Q: What does ML-r2SCAN+rVV10 give for a (100)-oriented cubic ordered GaAs<sub>0.75</sub>P<sub>0.25</sub> surface (P-43m)?
A: The half the trace of the surface stress tensor (tensile positive) is 0.3 N/m.

Task: estimate the ML-DFT (r2SCAN) result for a (101)-oriented tetragonal SrAgSF surface (P4/nmm).
Answer: half the trace of the surface stress tensor (tensile positive) 0.0 N/m

Task: estimate the ML-DFT (r2SCAN) result for the (210) surface of Ba2YRhO6 (Fm-3m).
Answer: half the trace of the surface stress tensor (tensile positive) 0.3 N/m

Task: estimate the ML-DFT (r2SCAN) result for a (011)-oriented orthorhombic Y<sub>3</sub>Al<sub>2</sub>C<sub>4</sub> surface (Immm).
Answer: half the trace of the surface stress tensor (tensile positive) 0.6 N/m

Q: What does ML-r2SCAN+rVV10 give for a (101)-oriented orthorhombic Ca<sub>5</sub>Ge<sub>2</sub>As<sub>6</sub> surface (Pbam)?
A: The half the trace of the surface stress tensor (tensile positive) is 0.3 N/m.

Task: estimate the ML-DFT (r2SCAN) result for the (100) surface of TiCr2Te4 (C2/m).
Answer: half the trace of the surface stress tensor (tensile positive) 0.3 N/m

Task: estimate the ML-DFT (r2SCAN) result for the (10-10) surface of InScO3 (P63/mmc).
Answer: half the trace of the surface stress tensor (tensile positive) 1.7 N/m

Task: estimate the ML-DFT (r2SCAN) result for a (111)-oriented cubic MgTi<sub>2</sub>Ga surface (Fm-3m).
Answer: half the trace of the surface stress tensor (tensile positive) 1.3 N/m

Q: What does ML-DFT (r2SCAN) give for a (112)-oriented tetragonal TaRhSbIn surface (I-4m2)?
A: The half the trace of the surface stress tensor (tensile positive) is 2.0 N/m.

Task: estimate the ML-DFT (r2SCAN) result for a (010)-oriented orthorhombic EuAsIn<sub>2</sub> surface (Cmcm).
Answer: half the trace of the surface stress tensor (tensile positive) 0.3 N/m

Q: What does ML-DFT (r2SCAN) give for the (110) surface of Ti3GaN (Pm-3m)?
A: The half the trace of the surface stress tensor (tensile positive) is 1.7 N/m.

Q: What does ML-r2SCAN+rVV10 give for a (001)-oriented triclinic CsSe<sub>3</sub>S<sub>3</sub> surface (P-1)?
A: The half the trace of the surface stress tensor (tensile positive) is 0.1 N/m.

Q: What does ML-DFT (r2SCAN) give for a (11-1)-oriented monoclinic LaSc<sub>2</sub>AlPd<sub>2</sub> surface (Cm)?
A: The half the trace of the surface stress tensor (tensile positive) is 1.0 N/m.

Q: What does ML-DFT (r2SCAN) give for the (201) surface of AsNiSe (P213)?
A: The half the trace of the surface stress tensor (tensile positive) is 1.6 N/m.

Q: What does ML-r2SCAN+U give for a (001)-oriented monoclinic NiTiSc<sub>2</sub>O<sub>6</sub> surface (P2<sub>1</sub>/c)?
A: The half the trace of the surface stress tensor (tensile positive) is 0.2 N/m.

Q: What does ML-DFT (r2SCAN) give for a (301)-oriented monoclinic InSbO<sub>4</sub> surface (C2/c)?
A: The half the trace of the surface stress tensor (tensile positive) is 1.7 N/m.

Q: What does ML-DFT (r2SCAN) give for the (001) surface of TiCo2Si2 (I4/mmm)?
A: The half the trace of the surface stress tensor (tensile positive) is 0.4 N/m.

Q: What does ML-r2SCAN+rVV10 give for a (001)-oriented tetragonal Ag<sub>2</sub>CdSnTe<sub>4</sub> surface (I-42m)?
A: The half the trace of the surface stress tensor (tensile positive) is 0.2 N/m.

Q: What does ML-DFT (r2SCAN) give for a (01-1)-oriented triclinic C<sub>8</sub>H<sub>7</sub>NO<sub>4</sub>S surface (P-1)?
A: The half the trace of the surface stress tensor (tensile positive) is 0.1 N/m.

Task: estimate the ML-DFT (r2SCAN) result for a (110)-oriented orthorhombic SrSn<sub>2</sub>O<sub>2</sub>N<sub>2</sub> surface (Pbcn).
Answer: half the trace of the surface stress tensor (tensile positive) 0.1 N/m

Task: estimate the ML-r2SCAN+rVV10 result for the (010) surface of Ca2Cu2OI5 (C2/m).
Answer: half the trace of the surface stress tensor (tensile positive) 0.0 N/m

Task: estimate the ML-DFT (r2SCAN) result for a (11-20)-oriented rhombohedral MgZnSePo surface (R3m).
Answer: half the trace of the surface stress tensor (tensile positive) 0.3 N/m

Q: What does ML-DFT (r2SCAN) give for a (001)-oriented tetragonal Ni<sub>4</sub>GaSi<sub>7</sub> surface (I-42m)?
A: The half the trace of the surface stress tensor (tensile positive) is 0.3 N/m.

Task: estimate the ML-DFT (r2SCAN) result for a (131)-oriented monoclinic YLaO<sub>3</sub> surface (P2/m).
Answer: half the trace of the surface stress tensor (tensile positive) 1.0 N/m

Task: estimate the ML-DFT (r2SCAN) result for a (110)-oriented monoclinic In<sub>2</sub>Ge<sub>2</sub>O<sub>7</sub> surface (C2/m).
Answer: half the trace of the surface stress tensor (tensile positive) 3.1 N/m

Q: What does ML-DFT (r2SCAN) give for a (010)-oriented orthorhombic Lu<sub>3</sub>Cu surface (Cmcm)?
A: The half the trace of the surface stress tensor (tensile positive) is 0.7 N/m.

Q: What does ML-DFT (r2SCAN) give for a (010)-oriented orthorhombic Ba<sub>2</sub>Co<sub>5</sub>Ge<sub>4</sub> surface (Pnnm)?
A: The half the trace of the surface stress tensor (tensile positive) is 0.6 N/m.

Task: estimate the ML-DFT (r2SCAN) result for a (010)-oriented orthorhombic Fe<sub>2</sub>Al surface (Amm2).
Answer: half the trace of the surface stress tensor (tensile positive) 1.9 N/m

Task: estimate the ML-DFT (r2SCAN) result for a (100)-oriented cubic ordered W<sub>0.25</sub>Mo<sub>0.75</sub> surface (Fm-3m).
Answer: half the trace of the surface stress tensor (tensile positive) 3.0 N/m

Task: estimate the ML-DFT (r2SCAN) result for the (01-1) surface of NiWO4 (P-1).
Answer: half the trace of the surface stress tensor (tensile positive) 1.0 N/m

Q: What does ML-DFT (r2SCAN) give for a (001)-oriented monoclinic Gd<sub>8</sub>Sn<sub>3</sub>O<sub>8</sub> surface (C2/m)?
A: The half the trace of the surface stress tensor (tensile positive) is 0.1 N/m.

Q: What does ML-DFT (r2SCAN) give for a (102)-oriented orthorhombic PtAl<sub>3</sub> surface (Pnma)?
A: The half the trace of the surface stress tensor (tensile positive) is 1.1 N/m.